Machine-learning estimates, not calculations

Formula  Theory  Remark  Work of separation [J/m²]
LiO (101̄0) [P6₃/mmc] covered by InGaP₂ (100) [P4̄m2] [zincblende (110)]  ML-estimated r²SCAN+rVV10  -  0.31
Fe₄N (111) [Pm3̄m] covered by Mo₂C (010) [Pbcn]  ML-estimated r²SCAN+rVV10  -  4.84
BAs (110) [F4̄3m] covered by FePt (001) [P4/mmm]  ML-estimated r²SCAN+rVV10  this method failed a lab check: work of separation  3.32
NbRu (111) [P4/mmm] covered by Mg (0001) [P6₃/mmc]  ML-estimated r²SCAN+rVV10  -  3.12
SrGa₄ (103) [I4/mmm] covered by IrSi (011) [Pnma]  ML-estimated r²SCAN+rVV10  -  2.18
Fd-3m Si(100) on I-42d CuInTe2(001)  ML-estimated r²SCAN+rVV10  -  1.44
Au (111) in contact with Sn-terminated orthorhombic perovskite-structured CaSnO₃ (010)  ML-estimated r²SCAN+rVV10  this method failed a lab check: a work of adhesion's change between two substrates  1.12
YAlO₃ (001) [Pnma] covered by Rb₃AuO (110) [Pm3̄m]  ML-estimated r²SCAN+rVV10  -  0.44
Pnma SrCaSn(100) on R-3m B(01-12)  ML-estimated r²SCAN+rVV10  -  2.06
Cmcm Fe3Al2Si4(010) on P42/nmc HfO2(100)  ML-estimated r²SCAN+rVV10  this method failed a lab check: work of separation  2.58
Fm-3m PtSn2(111) on R32 Ni3S2(01-12)  ML-estimated r²SCAN+rVV10  -  1.99
Sr₃P₄ (010) [Fdd2] covered by SnO₂ (101) [P4₂/mnm]  ML-estimated r²SCAN+rVV10  -  1.54
TiO (001) [C2/m] covered by Re (101̄0) [P6₃/mmc]  ML-estimated r²SCAN+rVV10  -  3.59
GeO₂ (101) [P4₂/mnm] covered by TaNi₂ (001) [I4/mmm]  ML-estimated r²SCAN+rVV10  this method failed a lab check: work of separation  2.6
NbSe₂ (0001) [P6₃/mmc] covered by YB₄ (100) [P4/mbm]  ML-estimated r²SCAN+rVV10  -  1.44
Sb (0001) in contact with ζ-Fe2N-structured Mo₂C (111)  ML-estimated r²SCAN+rVV10  this method has passed no lab check, and failed one on pairs that react  1.81
TiAl₃ (001) [I4/mmm] covered by TaAs₂ (201̄) [C2/m]  ML-estimated r²SCAN+rVV10  -  2.9
SrGa₄ (103) [I4/mmm] covered by Mg (101̄0) [P6₃/mmc]  ML-estimated r²SCAN+rVV10  -  1.29
AgAlS₂ (101) [I4̄2d] covered by MgGeP₂ (101) [I4̄2d]  ML-estimated r²SCAN+rVV10  -  1.21
IrSi (010) [Pnma] covered by TiRe (100) [Pm3̄m]  ML-estimated r²SCAN+rVV10  -  4.55
CuZn (110) in contact with B-terminated aluminium diboride-structured HfB₂ (0001)  ML-estimated r²SCAN+rVV10  this method has passed no lab check, and failed one on pairs that react  3.44
Sb₂S₃ (100) [Pnma] covered by BaMoO₃ (110) [Pm3̄m]  ML-estimated r²SCAN+rVV10  this method failed a lab check: work of separation  0.88
B (101̄1) [R3̄m] covered by WC (112̄0) [P6̄m2]  ML-estimated r²SCAN+rVV10  this method failed a lab check: work of separation  4.1
BaTiSi₃O₉ (0001) [P6̄c2] covered by Ar (111) [Fm3̄m]  ML-estimated r²SCAN+rVV10  -  0.12